README: all listed values are machine-learned estimates of what the stated method would give and should not be cited as calculations or measurements. Some random noise has been added.

The interfacial segregation energy obtained with ML-estimated r²SCAN for a single Na interstitial at the junction of Au and Ge(110) (remark: an idealized interface) is about -1.1 eV.
If ML-estimated r²SCAN is used for a single H interstitial at the boundary between Si(110) and a film of Cu (fcc) (remark: an idealized interface), the resulting interfacial segregation energy is -1.0 eV.
Modelling substitutional Zn on the Si site at the VGe2/Si(110) interface (remark: an idealized interface) with ML-estimated r²SCAN, one finds that the interfacial dopant segregation energy is -1.9 eV.
According to ML-estimated r²SCAN, the segregation energy (final minus initial energy as the dopant leaves the semiconductor interior for the best interface site) for an interstitial Ni atom at the interface of Sr5Ge3 on SiGe(001) (remark: an idealized interface) equals -0.9 eV.
Result for an interface between HfGe and Si(111) containing the Te-on-Si substitution (remark: an idealized interface), ML-estimated r²SCAN level, segregation energy (energy change on moving the dopant from inside the semiconductor to its most stable interface site): -1.82 eV.
Modelling Sn on a host lattice site at the interface of Si(001) with an overlayer of Zr5Ge3 (remark: an idealized interface) with ML-estimated r²SCAN, one finds that the segregation energy (dopant energy at the best interface site minus that inside the semiconductor) is -0.49 eV.
[ML-estimated r²SCAN] The interfacial segregation energy (energy at the preferred interface site, taking the semiconductor interior as zero) for the Sc_i defect at the plane of contact between NiAs2 (relaxed from COD 9012572) and Ge(001) (remark: an idealized interface) is about -2.8 eV.
For one Ti atom in an interstitial position at the boundary between Si(111) and a film of Nb3In (relaxed from COD 1538629) (remark: an idealized interface), we find the ML-estimated r²SCAN segregation energy to be about -2.6 eV.
For As occupying one Ge site at the Ge(111) face beneath a layer of Ir2Si (Co2Si type) (remark: an idealized interface), ML-estimated r²SCAN gives the best-site segregation energy as -1.2 eV.
We report the ML-estimated r²SCAN interface segregation energy (referenced to the dopant inside the semiconductor, negative if the best interface site attracts it) for the C-on-Si substitution placed at the TaAl3 (relaxed from COD 4312726)-on-Si(001) interface (remark: an idealized interface) as -0.7 eV.
Entry for substitutional In on the Si site located at the Si(111)/ErBi boundary (remark: an idealized interface): ML-estimated r²SCAN interfacial dopant segregation energy = -1.15 eV.
For reference, the ML-estimated r²SCAN interface segregation energy (referenced to the dopant inside the semiconductor, negative if the best interface site attracts it) for an interstitial Co atom at the boundary between Si(001) and a film of Zr2Ag (remark: an idealized interface) is -2.9 eV.
For the segregation energy (final minus initial energy as the dopant leaves the semiconductor interior for the best interface site) for amorphous Y0.6B0.4O1.5 on Si(001) with an extra Ta atom between lattice sites at the interface (remark: an idealized interface; a learned potential made the glass), the ML-estimated r²SCAN value is 0.3 eV.
Question: For one Pt atom in an interstitial position located at the Si(001)/Cr3Ga boundary (remark: an idealized interface), what is the best-site segregation energy in ML-estimated r²SCAN? Answer: about -2.9 eV.
Note that the ML-estimated r²SCAN bulk-to-interface segregation energy for an interstitial O atom at the interface of Hf3Si2 on Si(111) (remark: an idealized interface) is -2.1 eV.
Note on substitutional C on the Si site at the interface of Tl (hcp) on SiGe(001) (remark: an idealized interface): segregation energy (minimum dopant energy over interface sites minus its energy within the semiconductor) with ML-estimated r²SCAN is about -0.4 eV.
Density functional theory with ML-estimated r²SCAN puts the best-site segregation energy for Li at an interstitial site located at the Ge(110)/TaC boundary (remark: an idealized interface) at -1.12 eV.
Going by ML-estimated r²SCAN, the interface segregation energy for an interstitial Cr atom sitting between the Pt7Cu film and the Si(110) surface (remark: an idealized interface) should be about -1.6 eV.
